Machine-learning estimates, not calculations

- monoclinic ZrO2 (P21/c), complex of substitutional Cl on the O site and K at a site normally held by Zr at nearest-neighbour separation: estimated HSE06 binding energy evaluated at the host's own trapped hole's level 1.03 eV
- h-BN (P63/mmc), Ge_B-V_B complex: ML-HSE06 (remark: shallow levels aren't counted) location of ε(-1/-2) above the valence band edge 3.78 eV